# Properties predicted by machine learning for known or invented materials

Compound & Symmetry & Case & Functional & Remark & Result \\
\hline
Ga$_3$Au$_2$Sr & C2/m, monoclinic & - & ML-r2SCAN & - & estimated bandgap 0.00 eV \\
non-crystalline boron titanium phosphorus oxide (Ti/(B+Ti+P) = 0.39, P/(B+Ti+P) = 0.04) & - & - & ML-r2SCAN+rVV10 & a learned potential made the glass & E 61 GPa \\
La2Ti4AuSn3 & P-4m2 & - & ML-r2SCAN & - & ħω_p 1.52 eV \\
MgHgZn2Se4 & I-42m & interstitial B & an ML model of the study of a defect (r2SCAN+rVV10, against HSE06's band edges) & further charges may be stable & defect formation energy at mid-gap under the most favorable growth conditions 3.22 eV \\
(010) K$_5$As surface & Pmmn, orthorhombic & - & ML-r2SCAN & - & workfunction 2.12 eV \\
BaCaAg5Si2 & P4/mmm & - & ML-r2SCAN & - & estimated bandgap 0.00 eV \\
amorphous 88TiO2·12BaO & - & - & ML-r2SCAN+rVV10 & a learned potential made the glass & E 106 GPa \\
BiCaKF$_6$ & P$\bar{6}$, hexagonal & - & ML-HSE06 & - & estimated bandgap 6.56 eV \\
Cmcm DyCl3(021) on P-3m1 CaCd2Sb2(10-11) & - & - & ML-r2SCAN+rVV10 with HSE06 band edges & 4f levels left out & valence-band offset (DyCl$_3$ minus CaCd$_2$Sb$_2$) -4.49 eV \\
Pd(001) on top of fluorite-type NiSi$_2$(110) & - & - & ML-r2SCAN+rVV10 & this method failed a lab check & interfacial work of separation 4.27 J m-2 \\
amorphous In6Se65S29 & - & - & ML-r2SCAN with HSE06's shift & a learned potential made the glass; this method failed a lab check & estimated optical band gap E$_g$ from the Tauc plot 1.52 eV \\
Co$_{34}$Fe$_{17}$Gd$_2$Nd$_4$N$_9$ & P$\bar{6}$m2, hexagonal & - & ML-r2SCAN & without LO-TO splitting & highest-frequency Γ mode without LO–TO splitting 617 cm^-1 \\